Approximate values: calculated results with some random noise added.

Checked the approximate HSE migration barrier (along [0 0 1]) for migration of the Al interstitial in silicon(IV) oxide (SiO2) (P3221, α-quartz, +1 charge state) and got 1.18 eV.
The entry for the Ti(Pt) alloy at 750 K records the approximate r²SCAN free energy of segregation to grain boundaries as about -0.49 eV.
Applied to a Σ3(111) twin boundary in Ir with C occupying interstitial position 1, approximate r²SCAN gives the segregation energy per defect as -0.24 eV.
What does approximate r²SCAN (Ansatz, on a learned potential's structure, grain ang: 11.5, mesh ang: 24, relaxed ang: 8.5) give for the segregation energy per defect of the Σ13(134) Ir grain boundary co-doped with C in interstitial position 3, F on the open Ir site and N on the tight Ir site? about -1.37 eV.
Using approximate r²SCAN, we find that the energy relative to the main interface site (in place of In, in the first atomic layer of InP) for a substitutional Mn impurity (Al or In site) at the In0.5Al0.5As/InP(001) interface (at a coverage of 1.43 × 10¹⁴ atoms cm⁻²) is about 0.04 eV.
Approximate r²SCAN (VASP, on a learned potential's structure, cutoff ev: 450, mesh ang: 32, semicore: True) predicts the segregation energy per defect for a Σ19(116) grain boundary in Mo with O in hole 3 and S for its roomy atom and O for its tight atom to be -1.67 eV.
Turning to F_O-Si_La in hexagonal lanthanum(III) oxide (P-3m1), the approximate HSE binding energy (positive if they attract) (Fermi level at mid-gap) amounts to about -0.1 eV.
Property: lowest energy found relative to the nearest pair (charge +3, 2.52 Å apart); system: As_C-S_C in cubic diamond (carbon) (remark: As_C–S_C(+3) may not be converged); approximate r²SCAN value: about -1.62 eV.
Q: What is the approximate r²SCAN+rVV10 with HSE06 band edges valence offset (film less substrate) for PbBrF (001) [P4/nmm] grown on As2Te3 (100) [C2/m]? A: about -2.47 eV.
The entry for the Ti(Mo) alloy at 550 K records the approximate r²SCAN free energy of segregation to grain boundaries as about -0.3 eV.
The approximate r²SCAN top of the highest hop in which the guest moves for V_Al-mediated Ga_Al diffusion in aluminium nitride (AlN) (-3 charge state) is 1.7 eV.
Q: What is the approximate HSE segregation energy (from the interior of Si) for a substitutional As impurity (Ge or Si site) at the Si0.5Ge0.5-on-Si(110) interface (at a coverage of 1.19 × 10¹⁴ atoms cm⁻²) (remark: the alloy is an ordered stand-in)? A: 0.0 eV.
If approximate HSE is used for migration of the Ag interstitial in hafnium(IV) silicate (HfSiO4) (I41/amd, zircon-type, neutral, unpaired electrons: 1), the resulting migration barrier (along [0 0 1]) is about 0.25 eV.
Here the segregation energy (from the interior of Si0.5Ge0.5) for a substitutional Te impurity (Ge or Si site) at the Si0.5Ge0.5-on-Si(110) interface (at a coverage of 1.19 × 10¹⁴ atoms cm⁻²) (remark: the alloy is an ordered stand-in) is given by approximate HSE as 0.0 eV.
Approximate HSE binding energy (positive if they attract) (between neutral defects) for C_Si-P_Si in 3C-carborundum: -0.05 eV.
